Estimates from a network trained on simulations for real and hypothetical materials.

| Formula | Theory | Remark | Result |
|---|---|---|---|
| Sn(100)/Ni2Si(101) (Co2Si structure) interface | ML-r2SCAN+rVV10 | this method failed a lab check | work of separation (WoS) 2.17 J m-2 |
| cubic ZrRu(110)/triclinic In4Sn3O12(001) interface | ML-r2SCAN+rVV10 with HSE06 band edges | this method failed a lab check | n-type barrier height -0.67 eV |